Machine-learning estimates, not calculations

1. film of Ti5Al2C3(0001) on ThN(100): estimated r2SCAN+rVV10 separation work 2.3 J m⁻²
2. film of ScSb(100) on NbRu(101): estimated r2SCAN+rVV10 separation work 2.5 J m⁻²
3. Au(001) coating on PbWO4(101): estimated r2SCAN+rVV10 (remark: this method failed a lab check: a work of adhesion's change between two substrates) ideal work of separation (W_sep) 0.5 J m⁻²
4. P-6m2 TaN(10-11) on I4/mcm AgAuF4(100): estimated r2SCAN+rVV10 (remark: this method failed a lab check: work of separation) separation work 5.2 J m⁻²
5. film of HfSi(210) on Si2N2O(110): estimated r2SCAN+rVV10 (remark: this method failed a lab check: work of separation) separation work 2.1 J m⁻²
6. film of SiTe2(10-10) on MoP2(111): estimated r2SCAN+rVV10 separation work 1.1 J m⁻²
7. film of HfB2(11-20) on ScSe(100): estimated r2SCAN+rVV10 separation work 2.4 J m⁻²
8. film of CoSn2(100) on Co2FeAl(110): estimated r2SCAN+rVV10 separation work 2.3 J m⁻²
9. CoAl(110) on HfSi(111) (FeB structure): estimated r2SCAN+rVV10 (remark: this method has passed no lab check, and failed one on pairs that react) ideal work of separation (W_sep) 3.2 J m⁻²
10. film of HfSiO4(110) on PbClF(001): estimated r2SCAN+rVV10 separation work 0.3 J m⁻²
11. film of AuSn(10-11) on Cu15Si4(100): estimated r2SCAN+rVV10 separation work 2.1 J m⁻²
12. film of TaRu(101) on cubic HfO2(111): estimated r2SCAN+rVV10 (remark: this method failed a lab check: work of separation) separation work 2.2 J m⁻²
13. film of tetragonal MoO2(001) on SrY2O4(001): estimated r2SCAN+rVV10 (remark: this method failed a lab check: work of separation) separation work 1.9 J m⁻²
14. Fm-3m LaTe(100) on Im-3m Ta(100): estimated r2SCAN+rVV10 separation work 2.1 J m⁻²
15. film of FeNi3(100) on MgTe2(100): estimated r2SCAN+rVV10 (remark: this method failed a lab check: work of separation) separation work 1.8 J m⁻²
16. CuAu(101) on HfSi(111) (FeB structure): estimated r2SCAN+rVV10 (remark: this method has passed no lab check, and failed one on pairs that react) ideal work of separation (W_sep) 2.6 J m⁻²
17. film of TbZn(111) on KErTe2(10-14): estimated r2SCAN+rVV10 (remark: this method failed a lab check: work of separation) separation work 1.4 J m⁻²
18. film of Ru2Si(100) on ScSi(010): estimated r2SCAN+rVV10 separation work 4.5 J m⁻²
19. film of Zr3Al3C5(0001) on Ni3N(10-11): estimated r2SCAN+rVV10 separation work 4.1 J m⁻²
20. P4mm BaTiO3(110) on Pnma GdScO3(100): estimated r2SCAN+rVV10 separation work 2.8 J m⁻²
21. Ta(110) on In2O3(11−20) (corundum structure): estimated r2SCAN+rVV10 (remark: this method failed a lab check: a work of adhesion's change between two substrates) ideal work of separation (W_sep) 3.8 J m⁻²
22. P-3m1 Ti2O(0001) on P-6m2 WC(11-20): estimated r2SCAN+rVV10 separation work 6.4 J m⁻²
23. film of Sr4P2O(110) on Cu2MgSiSe4(010): estimated r2SCAN+rVV10 separation work 0.6 J m⁻²
24. Pm-3m VTc(100) on I-42d CaGeN2(001): estimated r2SCAN+rVV10 (remark: this method failed a lab check: work of separation) separation work 3.1 J m⁻²